Machine-learning estimates, not calculations

Task: estimate the ML-r²SCAN+rVV10 result for GaAs (111)B [F-43m] on a RbLuSe2 (0001) [R-3m] substrate.
Answer: work of separation per unit area 0.54 J/m²

Task: estimate the ML-r²SCAN+rVV10 result for BaMoO3 (100) [Pm-3m] on an YPt3 (110) [Pm-3m] substrate.
Answer: work of separation per unit area 2.5 J/m²

Task: estimate the ML-r²SCAN+rVV10 result for Fm-3m BaF2(111) on P3121 Se(10-10).
Answer: work of separation per unit area 0.23 J/m²

Q: What does ML-r²SCAN+rVV10 give for Pm-3m ThTe(110) on P-3m1 CaZn2P2(0001) (remark: this method failed a lab check: work of separation)?
A: The work of separation per unit area is 1.08 J/m².